- Os<sub>3</sub>Au gate on a-Al<sub>2</sub>O<sub>3</sub>: ML-DFT-r2SCAN (remark: a learned potential made the glass) unrelaxed work of separation 0.90 J/m²
- amorphous As93Ta7 oxynitride with 10% N: ML-r2SCAN with HSE06's shift (remark: a learned potential made the glass; this method failed a lab check) predicted Tauc gap 3.99 eV
- bilayer BaSb<sub>2</sub>Cl<sub>12</sub>: ML-r2SCAN+rVV10 (remark: this method failed a lab check) work of separation 0.214 J/m²
- zirconium tellurium calcium silicon oxynitride glass (Zr<sub>0.47</sub>Te<sub>0.31</sub>Ca<sub>0.15</sub>Si<sub>0.07</sub>O<sub>1.323</sub>N<sub>0.352</sub>): ML-r2SCAN+rVV10 (remark: a learned potential made the glass) Young's modulus 90 GPa
- amorphous As32Sb34Se30P4: ML-r2SCAN with HSE06's shift (remark: a learned potential made the glass; this method failed a lab check) predicted Tauc gap 0.71 eV
- CdZnTe<sub>2</sub>(001)/LaSi<sub>2</sub> interface: ML-DFT-r2SCAN interface energy -0.59 J/m²
- aluminum silicon oxynitride glass (Al<sub>0.5</sub>Si<sub>0.5</sub>O<sub>1.476</sub>N<sub>0.182</sub>): ML-DFT-r2SCAN (remark: a learned potential made the glass) predicted gap with tail states 3.82 eV
- ScGaCr2S6 (space group R3): ML-DFT-r2SCAN electron effective mass 1.07 electron masses
- Ba2ZrO4 (space group C2/m): ML-DFT-r2SCAN electronic permittivity by r2SCAN 4.05
- amorphous SiO<sub>2</sub>/HfO<sub>2</sub> with a mixed-oxide dipole layer (50% Eu, 50% Tm): ML-DFT-r2SCAN (remark: a learned potential made the glass; this method failed a lab check; the HfO2 is largely crystalline) threshold shift -0.353 V
- CaIn gate on a-HfSiO<sub>4</sub>, with 7 O/nm² at the interface: ML-DFT-r2SCAN (remark: a learned potential made the glass; this method failed a lab check) effective work function 3.94 eV
- tetragonal Ba4 Bi2 Se1 (space group I-42d), neutral Se vacancy, Se-rich: ML-r2SCAN+rVV10 formation energy 4.89 eV
- monoclinic Ca1 F5 Mg1 (space group C2): ML-DFT-HSE06 electronic permittivity 2.18
- hexagonal Al2 C1 N1 O1 Sc1 (space group P6<sub>3</sub>mc), single N ↔ Sc site swap, charge: 0: ML-DFT-r2SCAN energy to exchange two nearby atoms 11.29 eV
- monoclinic Ca2 Dy1 O6 Ta1 (space group C2): ML-DFT-r2SCAN (remark: 4f levels left out) predicted band gap 4.75 eV
- tetragonal Au1 Pd2 Sc1 (space group P4/mmm), neutral Sc vacancy, Sc-rich: ML-DFT-r2SCAN formation energy 3.41 eV